Estimates for ideal, clean interfaces

crystal, functional, ideal work of separation (W_sep) [J/m2]
rhombohedral Sr3V2O8 (01-12) deposited on orthorhombic BeAl2O4 (100), surrogate r2SCAN+rVV10, 1.91